Approximate values from a learned model for possibly hypothetical materials

With ML-r2SCAN+rVV10, we obtain for P-6m2 NbN(10-10) on Fm-3m Pb(110) (remark: this method failed a lab check) a work of separation of 1.01 J/m².
Calculations on B1 potassium fluoride (100) on rhombohedral Sb2Te2Se (0001), fit 2 with ML-r2SCAN+rVV10 (remark: this method failed a lab check) yield a work of separation of 0.20 J/m².
With ML-r2SCAN+rVV10, we obtain for C2/c Nb2O5(100) on I-4 Cu2ZnSnS4(100) (remark: this method failed a lab check) a work of separation of 0.54 J/m².
Calculations on hexagonal lithium arsenide (0001) on hexagonal tungsten disulfide (0001) with ML-r2SCAN+rVV10 (remark: this method failed a lab check) yield a work of separation of 0.43 J/m².
With ML-r2SCAN+rVV10, we obtain for Fm-3m Pb(111) on Fm-3m BaS(100) (remark: this method failed a lab check) a work of separation of 0.49 J/m².
With ML-r2SCAN+rVV10, we obtain for tetragonal palladium(II) selenide (110) on orthorhombic RuGa2 (001) (remark: this method failed a lab check) a work of separation of 1.91 J/m².
Calculations on orthorhombic LaRh (010) on fcc copper (100), fit 2 with ML-r2SCAN+rVV10 (remark: this method failed a lab check) yield a work of separation of 2.19 J/m².
With ML-r2SCAN+rVV10, we obtain for tetragonal barium ditelluride (101) on fcc copper (100), fit 4 (remark: this method failed a lab check) a work of separation of 1.53 J/m².
Calculations on face-centered cubic rhodium (100) on silicon carbide (110) (F-43m) with ML-r2SCAN+rVV10 (remark: this method failed a lab check) yield a work of separation of 4.24 J/m².
With ML-r2SCAN+rVV10, we obtain for rhombohedral cadmium cyanamide (11-20) on tetragonal Hf3Te2 (001) (remark: this method failed a lab check) a work of separation of 0.43 J/m².
Calculations on cubic PtSn2 (111) on triclinic HZO (001) [baddeleyite (001)] with ML-r2SCAN+rVV10 (remark: this method failed a lab check) yield a work of separation of 0.64 J/m².
Calculations on hexagonal tantalum diboride (10-11) on rhombohedral MgPSe3 (0001) with ML-r2SCAN+rVV10 (remark: this method failed a lab check) yield a work of separation of 0.56 J/m².
With ML-r2SCAN+rVV10, we obtain for rock-salt ThGe (100) on chalcopyrite magnesium germanium phosphide (001) (remark: this method failed a lab check) a work of separation of 1.71 J/m².
With ML-r2SCAN+rVV10, we obtain for monoclinic tantalum diantimonide (10-1) on cubic magnesium stannide (110) (remark: this method failed a lab check) a work of separation of 0.89 J/m².
With ML-r2SCAN+rVV10, we obtain for R-3c AlF3(01-12) on P-4m2 InGaP2(100) [zincblende (110)], fit 3 (remark: this method failed a lab check) a work of separation of 0.54 J/m².
With ML-r2SCAN+rVV10, we obtain for Fddd TiGe2(001) on Fm-3m KCl(110) (remark: this method failed a lab check) a work of separation of 0.45 J/m².
Calculations on Pm-3m TbZn(110) on Pm-3m Rb3AuO(110) with ML-r2SCAN+rVV10 (remark: this method failed a lab check) yield a work of separation of 0.92 J/m².
Calculations on Pm-3m ScRh3(110) on F-43m InP(110) with ML-r2SCAN+rVV10 (remark: this method failed a lab check) yield a work of separation of 3.40 J/m².
With ML-r2SCAN+rVV10, we obtain for hexagonal Ti2AlC (0001) on monoclinic Ti8Se3 (001) (remark: this method failed a lab check) a work of separation of 3.50 J/m².
With ML-r2SCAN+rVV10, we obtain for tetragonal AlInAs2 (001) [zincblende (100)] on cubic indium phosphide (100) (remark: this method failed a lab check) a work of separation of 1.86 J/m².
With ML-r2SCAN+rVV10, we obtain for monoclinic tantalum triselenide (001) on rhombohedral sodium bifluoride (01-12) (remark: this method failed a lab check) a work of separation of 0.18 J/m².
With ML-r2SCAN+rVV10, we obtain for R-3m SrSn2As2(0001) on Pnnm In4Se3(100) (remark: this method failed a lab check) a work of separation of 0.43 J/m².
Calculations on titanium disilicide (010) (Cmcm) on trigonal strontium metaantimonate (10-12) with ML-r2SCAN+rVV10 (remark: this method failed a lab check) yield a work of separation of 2.53 J/m².
With ML-r2SCAN+rVV10, we obtain for Cmcm ZrTe5(010) on P63/mmc C(0001) (remark: this method failed a lab check) a work of separation of 0.27 J/m².